formula & space group & method & estimated band gap [eV] \\
\hline
lead silver telluride PbAgTe$_{2}$ & No. 166 & ML-DFT-r2SCAN & 0.00 \\
NaSr$_{3}$SiS$_{3}$ & No. 217 & ML-DFT-r2SCAN & 1.87 \\